Machine-learning estimates, not calculations

At the ML-predicted r²SCAN+rVV10 level, CuTe (001) [Pmmn] on a SrZnO2 (001) [Pnma] substrate (remark: this method failed a lab check: work of separation) shows a work of separation of 0.46 J m⁻².
At the ML-predicted r²SCAN+rVV10 level, LaSn3 (100) [Pm-3m] on a CeO2 (111) [Fm-3m] substrate (remark: this method failed a lab check: work of separation) shows a work of separation of 1.6 J m⁻².
At the ML-predicted r²SCAN+rVV10 level, Pm-3m LuPd(100) on Pm-3m ScPt(111) shows a work of separation of 3.38 J m⁻².
At the ML-predicted r²SCAN+rVV10 level, Zr2InN (0001) [P63/mmc] on a GaAs (100) [F-43m] substrate (remark: this method failed a lab check: work of separation) shows a work of separation of 3.1 J m⁻².
At the ML-predicted r²SCAN+rVV10 level, TaAs2 (10-1) [C2/m] on an AgI (110) [F-43m] substrate (remark: this method failed a lab check: work of separation) shows a work of separation of 0.42 J m⁻².
According to ML-predicted r²SCAN+rVV10, FePd (001) [P4/mmm] on a Co2MnGa (110) [Fm-3m] substrate has a work of separation of 4.28 J m⁻².
According to ML-predicted r²SCAN+rVV10, a film of TiAl (101) on TaC (001) (rock salt structure) (remark: this method has passed no lab check, and failed one on pairs that react) has a work of separation of 2.73 J m⁻².
At the ML-predicted r²SCAN+rVV10 level, PtF4 (010) [Fdd2] on an IrF3 (01-12) [R-3c] substrate shows a work of separation of 1.35 J m⁻².
At the ML-predicted r²SCAN+rVV10 level, a film of Sr (111) on SiC (10−10) (4H structure) (remark: this method failed its lab check) shows a work of separation of 2.22 J m⁻².
According to ML-predicted r²SCAN+rVV10, Pd20Te7 (01-12) [R-3] on a BiTi8O7 (010) [Cmmm] substrate has a work of separation of 2.08 J m⁻².
At the ML-predicted r²SCAN+rVV10 level, P-62m TaN(10-10) on P4/mbm Nb3B2(100) shows a work of separation of 4.89 J m⁻².
At the ML-predicted r²SCAN+rVV10 level, Ni (100) [Fm-3m] on a Ta2B (211) [I4/mcm] substrate shows a work of separation of 5.01 J m⁻².
According to ML-predicted r²SCAN+rVV10, Th (100) [Fm-3m] on a WB (001) [I41/amd] substrate has a work of separation of 3.69 J m⁻².
According to ML-predicted r²SCAN+rVV10, a film of Ce (001) on Sr-terminated SrHfO3 (010) (orthorhombic perovskite structure) (remark: this method failed a lab check: a work of adhesion's change between two substrates) has a work of separation of 1.28 J m⁻².
At the ML-predicted r²SCAN+rVV10 level, Ta3Al2C (110) [P4132] on a VH2 (110) [Fm-3m] substrate shows a work of separation of 3.12 J m⁻².
According to ML-predicted r²SCAN+rVV10, TaS3 (10-2) [P21/m] on a NiGe (001) [Pnma] substrate has a work of separation of 0.82 J m⁻².